Surrogate-model predictions for materials that may not exist (not first-principles results)

When LiSmP₄O₁₂ in C2/c, no. 15 is calculated with ML-r2SCAN meta-GGA, the electronic part of the relative permittivity at the r²SCAN level is 2.6. We ran ML-r2SCAN meta-GGA on HgIn4P4S in I-4 and found that its electronic part of the relative permittivity at the r²SCAN level is 10. We ran ML-r²SCAN+U and HSE06 on Na3Ni2RuO6 in C2/m and found that its clamped-ion dielectric permittivity ε(∞) is 4.7. We ran ML-HSE06, on the structure from r²SCAN+U on RbScW2O8 in C2/c and found that its clamped-ion dielectric permittivity ε(∞) is 3.9. We ran ML-HSE06 hybrid DFT on Sr₂SnC₂N₂O₅ in Cc, no. 9 and found that its clamped-ion dielectric permittivity ε(∞) is 3.1. When MgZn7S8 in F-43m is calculated with ML-HSEsol, the clamped-ion dielectric permittivity ε(∞) is 5.0. We ran ML-HSE06 hybrid DFT on BaMoO₃F₂ in Pmmn, no. 59 and found that its clamped-ion dielectric permittivity ε(∞) is 3.1. When HoGaOS₂ in Pca2₁, no. 29 is calculated with ML-r2SCAN meta-GGA, the clamped-ion dielectric permittivity ε(∞) is 5.3. We ran ML-HSE06 hybrid DFT on ErPO₄ in I4₁/a, no. 88 and found that its clamped-ion dielectric permittivity ε(∞) is 3.2. We ran ML-HSE06 hybrid DFT on AlNbMoO7 in Cm and found that its clamped-ion dielectric permittivity ε(∞) is 4.2. When Rb4BeAs2 in R-3m is calculated with ML-r2SCAN meta-GGA, the electronic part of the relative permittivity at the r²SCAN level is 4.3. We ran ML-r2SCAN meta-GGA on Ga₂BAs₃ in C222₁, no. 20 and found that its electronic part of the relative permittivity at the r²SCAN level is 12. We ran ML-r2SCAN meta-GGA on Ca6Ta6Ti3ZnTeO31 in P21/m and found that its clamped-ion dielectric permittivity ε(∞) is 4.7. We ran ML-r2SCAN meta-GGA on AlNbO₄ in P222₁, no. 17 and found that its electronic part of the relative permittivity at the r²SCAN level is 4.6. We ran ML-r2SCAN meta-GGA on SrNO₃F in P2₁/c, no. 14 and found that its clamped-ion dielectric permittivity ε(∞) is 2.5. We ran ML-r2SCAN meta-GGA on Pb₃BiGaZrTi₂O₁₂ in P4₂mc, no. 105 and found that its clamped-ion dielectric permittivity ε(∞) is 5.9. We ran ML-r²SCAN and r²SCAN+rVV10 on Mg(NO₃)₂·2H₂O in P2₁/c, no. 14 and found that its clamped-ion dielectric permittivity ε(∞) is 2.4. When NiCN₂ in R3̄m, no. 166 is calculated with ML-HSE06 hybrid DFT, the clamped-ion dielectric permittivity ε(∞) is 5.3. We ran ML-HSE06 hybrid DFT on CsInO₂ in R3̄m, no. 166 and found that its clamped-ion dielectric permittivity ε(∞) is 3.9. When Al₂Co₄Cu₄O₁₃ in Cc, no. 9 is calculated with ML-HSE06 hybrid DFT, the clamped-ion dielectric permittivity ε(∞) is 5.1. We ran ML-r2SCAN meta-GGA on Gd₃Al₂PI₅Br₇ in C2, no. 5 and found that its electronic part of the relative permittivity at the r²SCAN level is 3.8. When BeMg2CrN4 in Pmn21 is calculated with ML-HSE06 hybrid DFT, the clamped-ion dielectric permittivity ε(∞) is 5.8. When Sm₃Sb₅O₁₂ in I4̄3m, no. 217 is calculated with ML-r2SCAN meta-GGA, the electronic part of the relative permittivity at the r²SCAN level is 4.6. We ran ML-HSE06 hybrid DFT on delta-RbPbI₃ and found that its clamped-ion dielectric permittivity ε(∞) is 4.6. We ran ML-r2SCAN meta-GGA on Li₂Si₂O₅ in Pbcn, no. 60 and found that its clamped-ion dielectric permittivity ε(∞) is 2.4. When SrEuH₃Br in C2/c, no. 15 is calculated with ML-r²SCAN and r²SCAN+rVV10, the clamped-ion dielectric permittivity ε(∞) is 4.6. We ran ML-r2SCAN meta-GGA on TeSeO₆ in P3̄, no. 147 and found that its clamped-ion dielectric permittivity ε(∞) is 4.4. We ran ML-r2SCAN meta-GGA on Na₂Y₂HfSiO₈ in P1̄, no. 2 and found that its clamped-ion dielectric permittivity ε(∞) is 3.3. When CsMg2Zn2P3 in Pmmm is calculated with ML-r²SCANh, the clamped-ion dielectric permittivity ε(∞) is 6.9. When Mg₂Mn₃O₈ in C2/m, no. 12 is calculated with ML-r²SCAN+U and HSE06, the clamped-ion dielectric permittivity ε(∞) is 5.0. When Rb₂FeP₂O₆ in C2/m, no. 12 is calculated with ML-HSE06 hybrid DFT, the clamped-ion dielectric permittivity ε(∞) is 2.7. We ran ML-HSE06 hybrid DFT on Ti₃Zn₆Mo₂N₆O₃₀ in P321, no. 150 and found that its clamped-ion dielectric permittivity ε(∞) is 3.6.